Estimates from a network trained on simulations for materials that may not exist (not calculations):

ML-r2SCAN with HSE06 band edges predicts that the point defect P$_\text{O}$ in Zr$_3$SiO$_8$ (#121) (in the growth that favours it most) (remark: further charges may be stable) has a defect formation energy at the valence band maximum (q = -1) of 7.24 eV.

ML-r2SCAN with HSE06 band edges gives the point defect O$_\text{i}$ in Ga$_2$SrSi$_2$O$_8$ feldspar (in the growth that favours it most) (remark: further charges may be stable) a defect formation energy at the valence band maximum (q = -1) of 5.95 eV.

ML-r2SCAN with HSE06 band edges gives Na on Ca's site in CaF2 (Fm-3m) (in the growth that favours it most) (remark: further charges may be stable) a defect formation energy at the valence band maximum (q = -1) of 3.58 eV.

ML-r2SCAN with HSE06 band edges predicts that B on P's site in K21Rb3AlB7P16 (P-1) (in the growth that favours it most) (remark: further charges may be stable) has a defect formation energy at the valence band maximum (q = -1) of 4.68 eV.

ML-r2SCAN+rVV10 with HSE06 band edges predicts that C on P's site in BaSnP2 (P-62m) (in the growth that favours it most) (remark: further charges may be stable) has a defect formation energy at the valence band maximum (q = -1) of 3.97 eV.

ML-r2SCAN with HSE06 band edges predicts that C on P's site in Ge6B3PPt2 (P21) (in the growth that favours it most) (remark: further charges may be stable) has a defect formation energy at the valence band maximum (q = -1) of 2.42 eV.

ML-r2SCAN with HSE06 band edges predicts that the point defect O$_\text{Nb}$ in Pd$_3$Nb$_2$Se$_8$ (#55) (in the growth that favours it most) (remark: further charges may be stable) has a defect formation energy at the valence band maximum (q = -1) of 3.84 eV.

ML-r2SCAN+rVV10 with HSE06 band edges gives the point defect H$_\text{i}$ in ZnMg$_2$Se$_2$S (#36) (in the growth that favours it most) (remark: further charges may be stable) a defect formation energy at the valence band maximum (q = -1) of 4.13 eV.

ML-r2SCAN with HSE06 band edges predicts that Co on Mg's site in MgAl2S4 (Pnma) (in the growth that favours it most) (remark: further charges may be stable) has a defect formation energy at the valence band maximum (q = -1) of 3.28 eV.

ML-r2SCAN with HSE06 band edges predicts that the point defect I$_\text{O}$ in MgKP$_3$O$_9$ (#188) (in the growth that favours it most) (remark: further charges may be stable) has a defect formation energy at the valence band maximum (q = -1) of 7.27 eV.

ML-r2SCAN with HSE06 band edges gives Al on Zr's site in ZrO2 (Pca21) (in the growth that favours it most) (remark: further charges may be stable) a defect formation energy at the valence band maximum (q = -1) of 3.84 eV.

ML-r2SCAN with HSE06 band edges gives the point defect F$_\text{O}$ in V$_3$AlO$_9$ (#15) (in the growth that favours it most) (remark: further charges may be stable) a defect formation energy at the valence band maximum (q = -1) of 5.66 eV.

ML-r2SCAN with HSE06 band edges gives F on O's site in La2Pd2O5 (P42/m) (in the growth that favours it most) (remark: further charges may be stable) a defect formation energy at the valence band maximum (q = -1) of 3.90 eV.

ML-r2SCAN with HSE06 band edges gives the point defect H$_\text{i}$ in 6H-Ta$_2$Ba$_4$O$_9$ (#176) (in the growth that favours it most) (remark: further charges may be stable) a defect formation energy at the valence band maximum (q = -1) of 4.96 eV.

ML-r2SCAN with HSE06 band edges predicts that the point defect N$_\text{S}$ in CuLa$_3$GeS$_7$ (#173) (in the growth that favours it most) (remark: further charges may be stable) has a defect formation energy at the valence band maximum (q = -1) of 3.60 eV.

ML-r2SCAN+rVV10 with HSE06 band edges predicts that the point defect V$_\text{Ag}$ in NbAg$_3$Te$_3$S (#160) (in the growth that favours it most) (remark: further charges may be stable) has a defect formation energy at the valence band maximum (q = -1) of 1.06 eV.

ML-r2SCAN with HSE06 band edges gives the point defect La$_\text{Ba}$ in CuBaSbOTe$_2$ (#11) (in the growth that favours it most) (remark: further charges may be stable) a defect formation energy at the valence band maximum (q = -1) of 2.53 eV.

ML-r2SCAN with HSE06 band edges gives the point defect N$_\text{Se}$ in ZnMg$_2$SeS$_2$ (#36) (in the growth that favours it most) (remark: further charges may be stable) a defect formation energy at the valence band maximum (q = -1) of 3.83 eV.

ML-r2SCAN+rVV10 with HSE06 band edges gives the point defect Pb$_\text{Bi}$ in FeBi$_2$Te$_4$ (#166) (in the growth that favours it most) (remark: further charges may be stable) a defect formation energy at the valence band maximum (q = -1) of 0.57 eV.

ML-r2SCAN with HSE06 band edges predicts that Tm on Ga's site in Ag2Ga2SeS3 (C2) (in the growth that favours it most) (remark: further charges may be stable) has a defect formation energy at the valence band maximum (q = -1) of 3.93 eV.

ML-r2SCAN with HSE06 band edges predicts that the point defect Ga$_\text{Ge}$ in ordered Ge$_{0.125}$Si$_{0.875}$ (#215) (in the growth that favours it most) (remark: further charges may be stable) has a defect formation energy at the valence band maximum (q = -1) of 0.99 eV.

ML-r2SCAN+rVV10 with HSE06 band edges gives the point defect H$_\text{i}$ in MoW$_2$Se$_6$ (#187) (in the growth that favours it most) (remark: further charges may be stable) a defect formation energy at the valence band maximum (q = -1) of 3.38 eV.

ML-r2SCAN+rVV10 with HSE06 band edges gives the point defect As$_\text{Se}$ in ordered CdTe$_{0.5}$Se$_{0.5}$ (#115) (in the growth that favours it most) (remark: further charges may be stable) a defect formation energy at the valence band maximum (q = -1) of 1.38 eV.

ML-r2SCAN with HSE06 band edges gives the point defect Co$_\text{Ga}$ in Al$_2$GaP$_3$ (#9) (in the growth that favours it most) (remark: further charges may be stable) a defect formation energy at the valence band maximum (q = -1) of 2.63 eV.

ML-r2SCAN+rVV10 with HSE06 band edges predicts that Cu vacancy in NaCu2NbSe4 (Ama2) (in the growth that favours it most) (remark: further charges may be stable) has a defect formation energy at the valence band maximum (q = -1) of 1.32 eV.

ML-r2SCAN with HSE06 band edges predicts that the point defect Co$_\text{Mg}$ in Ga$_2$MgBa$_2$P$_4$ (#12) (in the growth that favours it most) (remark: further charges may be stable) has a defect formation energy at the valence band maximum (q = -1) of 2.26 eV.

ML-r2SCAN with HSE06 band edges predicts that the point defect P$_\text{Si}$ in Ta$_6$Sr$_3$Si$_4$O$_{26}$ (#189) (in the growth that favours it most) (remark: further charges may be stable) has a defect formation energy at the valence band maximum (q = -1) of 6.05 eV.

ML-r2SCAN with HSE06 band edges predicts that the point defect Be$_\text{Al}$ in aluminum carbide (#166) (in the growth that favours it most) (remark: further charges may be stable) has a defect formation energy at the valence band maximum (q = -1) of 1.95 eV.

ML-r2SCAN+rVV10 with HSE06 band edges predicts that the point defect Sr$_\text{Ag}$ in SnZnAg$_2$Se$_3$Te (#8) (in the growth that favours it most) (remark: further charges may be stable) has a defect formation energy at the valence band maximum (q = -1) of 2.84 eV.

ML-r2SCAN+rVV10 with HSE06 band edges predicts that Ga on La's site in LaSc3S6 (P21/m) (in the growth that favours it most) (remark: further charges may be stable) has a defect formation energy at the valence band maximum (q = -1) of 3.01 eV.

ML-r2SCAN with HSE06 band edges gives interstitial H in SrAl2O4 (P21/c) (in the growth that favours it most) (remark: further charges may be stable) a defect formation energy at the valence band maximum (q = -1) of 6.36 eV.

ML-r2SCAN with HSE06 band edges gives the point defect H$_\text{i}$ in PtRbS$_2$F (#11) (in the growth that favours it most) (remark: further charges may be stable) a defect formation energy at the valence band maximum (q = -1) of 3.28 eV.